Estimates, from a fitted model

ML-estimated bandgap [eV]:
SnTe3Tl2 0.34
MnLi3HN3 1.7
CdCa2TeS6 (#14) 2.1
RuRbBa3O6 (#167) 1.1
AgAlSO 2.9
Dy2Se2O 2.2
Tl2Mn2Mo3O12 2.5
ErCl2.73I0.27 5.3
H3C3B4F3 5.5
AsNa2Rb3S11 2.4
PO2F 8.1
GdCu2O4 1.1
EuCaPO5 3.2
KAlTe2 2.7
Nd3KO6 4.1
CdClInO2 3.2